ML estimates for materials that may not exist (not calculations)

When Ba₂Cu₂Al₆Si₃ in No. 107 is calculated with ML-r2SCAN, the formation energy with SOC is -0.30 eV atom⁻¹. We ran ML-r²SCAN with HSE06 band edges on a native O interstitial in Ca₂Lu₂O₅ in No. 12 (remark: further charges may be stable) and found that its trap depth E_c − E_t (+1/0) is 4.73 eV. When Au₈Ga₂Mg in No. 12 is calculated with ML-r2SCAN, the smallest principal Drude plasma energy ħω_p is 5.54 eV. When Y₂MoO₆ in No. 121 is calculated with ML-r2SCAN, the splitting of the top two valence bands is 0.007 eV. We ran ML-r2SCAN on BiMoO₄Cl in No. 12 and found that its average phonon frequency is 309 1/cm. When TaWN₂ in No. 187 is calculated with ML-r2SCAN, the average volume per atom is 10.6 A^3/atom. We ran ML-r2SCAN on CrIrSe₄ in No. 14 and found that its T_D is 328 K. When Ba3MgTiO6 in R-3c (at 300 K) is calculated with ML-r2SCAN, the Γ_4ph as a percentage of Γ_total for heat-carrying phonons is 5.31. When AgInTeS in No. 160 is calculated with ML-r2SCAN, the elastic stiffness constant C11 is 68 GPa. When Sc₃NiMg₃Si₂ in No. 189 is calculated with ML-r2SCAN, the ρλ along the worst axis is 53 ×10⁻¹⁶ Ω m². We ran ML-r²SCAN+U on the (20-1) surface of CuGeSiO5 in P21/m and found that its directionally averaged tensile surface stress is 0.08 N/m. When Hf₃Sn₅O₁₆ in No. 5 is calculated with ML-r²SCAN+rVV10, the Debye-averaged speed of sound is 3.66 km s⁻¹. When K2MgNiF6 in P4/mmm is calculated with ML-HSE06, the predicted min. direct gap is 6.50 eV. When Zr2SiSe6 in C2/c is calculated with ML-HSE06, the predicted min. direct gap is 1.66 eV. When the (001) ZnNiGeO₄ surface in No. 74 is calculated with ML-r²SCAN+U, the offset of occupied surface levels above the VB edge is 0.267 eV. We ran ML-r2SCAN on LaO₅Ag₄ in No. 123 and found that its min. plasma freq. is 0.64 eV. When RhZnIn in No. 194 is calculated with ML-r2SCAN, the elastic stiffness constant C12 is 133 GPa. We ran ML-r2SCAN on Sr3Co6Ni15B7 in Immm and found that its energy of the lowest non-ferromagnetic order relative to the ferromagnetic state is -3 meV per magnetic atom. When VTaCu₂ in No. 59 is calculated with ML-r2SCAN, the saturation magnetization is 0.005 T. When Hf₂W₂C₃ in No. 12 is calculated with ML-r2SCAN, the optical absorption per unit volume of a small spherical particle in water between 400 and 700 nm is 13.0 μm²/μm³. When AgZr4(PO4)6 in P-1 is calculated with ML-r2SCAN, the average phonon frequency is 472 1/cm. We ran ML-r²SCAN+rVV10 on Au(001)/Nb-terminated NbB₂(0001) (aluminium diboride type) (remark: this method failed a lab check) and found that its angle of contact is 0 °. When Cd₂O(GaO₄) in No. 15 is calculated with ML-r²SCAN+U, the maximum ω_LO(Γ) is 978 1/cm. When YMgZnAl in No. 216 is calculated with ML-r2SCAN, the ε″ (interband, 1.25 eV) is 23.7.